Compound; Functional; Mass density [g/cc]
amorphous Si0.78Sr0.16Ta0.06O1.29N0.39; an ML model of a learned potential; 3.21
amorphous (Al2O3)0.316(SiO2)0.461(MgO)0.145(TiO2)0.079; an ML model of a learned potential; 2.63
amorphous Ge19Si18Se19S44 (at.%); an ML model of a learned potential; 2.69
amorphous (SiO2)0.974(In2O3)0.026; an ML model of a learned potential; 2.29
amorphous Ge11As33Sb9Te10Se37 (at.%); an ML model of a learned potential; 4.64
amorphous S80As20; an ML model of a learned potential; 2.45
amorphous Ge38Si10Sb7Te23S22 (at.%); an ML model of a learned potential; 4.26
amorphous Si0.56Mg0.44O1.42N0.09; an ML model of a learned potential; 2.61
amorphous (Al2O3)0.675(MgO)0.193(La2O3)0.079(SiO2)0.053; an ML model of a learned potential; 3.33
amorphous (La2O3)0.284(Y2O3)0.209(MgO)0.373(SiO2)0.134; an ML model of a learned potential; 5.02
amorphous Ge11As40Se8S41 (at.%); an ML model of a learned potential; 3.36
amorphous (SiO2)0.621(Al2O3)0.149(MgO)0.23; an ML model of a learned potential; 2.48
amorphous Si79V21 oxide; an ML model of a learned potential; 2.40
amorphous Ge21As16S63 (at.%); an ML model of a learned potential; 2.66
amorphous (Al2O3)0.477(La2O3)0.202(Ta2O5)0.156(SiO2)0.165; an ML model of a learned potential; 4.84
amorphous Sb4Ga9Se68Te19; an ML model of a learned potential; 4.73
amorphous Ge21Si12Sb5Te16Se46 (at.%); an ML model of a learned potential; 4.27
amorphous Si9As27Te10Se54 (at.%); an ML model of a learned potential; 4.09
amorphous (SiO2)0.843(Al2O3)0.124(SrO)0.034; an ML model of a learned potential; 2.34
amorphous As12S88 (at.%); an ML model of a learned potential; 2.25
amorphous (SrO)0.624(SiO2)0.317(Sc2O3)0.058; an ML model of a learned potential; 3.91
amorphous (SiO2)0.844(Ta2O5)0.127(Y2O3)0.029; an ML model of a learned potential; 3.40
amorphous Ge0.64Al0.36O1.13N0.46; an ML model of a learned potential; 3.63
amorphous As39Ge18Ga7Te26Se10; an ML model of a learned potential; 4.96
amorphous As45S55; an ML model of a learned potential; 3.08
amorphous Ge28As40Se25S7; an ML model of a learned potential; 4.42
amorphous Ge17Si12Sb9Te17S45 (at.%); an ML model of a learned potential; 3.39
amorphous Y0.72Si0.28O1.19N0.3; an ML model of a learned potential; 4.60
amorphous (SiO2)0.667(Sc2O3)0.207(La2O3)0.127; an ML model of a learned potential; 3.63
amorphous Si10Ga9Te40Se41; an ML model of a learned potential; 4.63
amorphous S19Sb17Ga9Te32Se23; an ML model of a learned potential; 5.02
amorphous (Ta2O5)0.399(SiO2)0.601; an ML model of a learned potential; 4.80